Estimates, from a fitted model

For each compound: ML-estimated volume per atom [Å^3]; ML-estimated Youngs modulus [gigapascals]; ML-estimated melting point [kelvins]; ML-estimated Hill shear modulus [GPa]; ML-estimated energy of formation [eV/atom]
SrBF5: 12.55, 56, 780, 22.5, -3.7
NaNbTeO6: 12.82, 118, 1399, 46.5, -2.0
hexagonal BiC9Ni3O9 [P6_3mc]: 16.27, 41.7, 894, 16.4, -0.64
strontium mercury tungsten oxide SrHg2WO6: 14.61, 92, 1353, 35.0, -1.8
Ni8Si2O3: 10.43, 194, 1462, 73, -0.9
monoclinic iron nickel oxide FeNiO3 [P2_1/c]: 9.66, 212, 1581, 79, -1.4
Ba0.3Ca2.7SbN: 24.0, 106, 1771, 45.5, -1.2
Cl5FeH2Na2O: 19.25, 23.5, 532, 9.1, -1.4
rhenium phosphide Re3P7: 14.59, 344, 1933, 144, -0.47
WCTeF11: 15.75, 15.4, 336, 6.1, -2.1
NaCaP: 23.4, 73, 1478, 30.8, -1.0
H4SnNCl6: 19.20, 15.0, 359, 5.9, -0.75
Co0.02Ni0.98 intermetallic: 10.93, 221, 1704, 84, -0.01
triclinic Sb2CsI12 [P-1]: 44.6, 13.4, 536, 5.2, -0.37
monoclinic sodium gadolinium iridium sulfide NaGd2IrS6 [P2_1/c]: 20.4, 80, 1486, 32.4, -1.5
rubidium europium molybdenum oxide RbEuMo2O8: 15.98, 66, 1372, 25.3, -2.5
Li2LaNb2O7F: 12.25, 141, 1587, 54, -3.1
NaReH4P5Br2O6: 16.42, 25.9, 623, 10.4, -1.3
cubic zinc gallium nitride ZnGa3N [Pm-3m]: 15.25, 96, 690, 38.1, -0.02
Li14Zn3C12O16: 10.35, 74, 979, 28.8, -1.5
zinc mercury indium selenide Zn0.99Hg0.01In2Se4: 26.7, 51, 1324, 19.9, -0.71
ErFe2Ga2: 16.20, 129, 1444, 47.8, -0.38
vanadium telluride V5Te8: 23.2, 70, 1297, 27.3, -0.49
sodium yttrium gadolinium fluoride NaY2.25Gd0.75F10: 12.92, 99, 1254, 38.7, -4.2